Machine-learning estimates, not calculations

formula; symmetry; system; theory; remark; result
IGZO (InGaZnO4); #10; silver–fluorine complex (Ag(Zn)–F(i)), atomically ordered alloy; estimated HSE06; -; binding energy (positive = bound) for Fermi level at the valence band maximum 0.22 eV
2H-molybdenum disulfide; #194; boron–silicon complex (B(Mo)–Si(Mo)); estimated HSE06; -; binding energy (positive = bound) for (B(Mo)-Si(Mo))[3−] from B(Mo)[2−] + Si(Mo)[−] 0.01 eV
monoclinic hafnium oxide; #14; chromium–nitrogen complex (Cr(i)–N(i)); surrogate HSE06; -; binding energy (positive = bound) for (Cr(i)-N(i))[0] from Cr(i)[+] + N(i)[−] 1.31 eV
zinc-blende Si0.5Ge0.5; -; sodium–antimony complex (Na(Si)–Sb(Ge)), atomically ordered alloy; surrogate HSE06; -; binding energy (positive = bound) for Fermi level at the valence band maximum 0.54 eV
hafnium silicate (HfSiO4); #141; tantalum–yttrium complex (Ta(Hf)–Y(Si)); surrogate HSE06; shallow levels aren't counted; (2−/3−) charge transition level below the CBM 0.41 eV
β-Ga2O3; C2/m; Si on O's site next to Ta on Ga's site; estimated HSE06; -; binding energy (positive = bound) for neutral defects 2.18 eV
α-quartz silica; -; carbon–vacancy complex (C(O)–V(Si)); ML-predicted HSE06; -; binding energy (positive = bound) for (C(O)-V(Si))[2−] from C(O)[0] + V(Si)[2−] 5.29 eV
alumina (Al2O3); #167; tantalum diffusing interstitially, corundum, 3+ charge state; ML-predicted r2SCAN; -; migration barrier 3.43 eV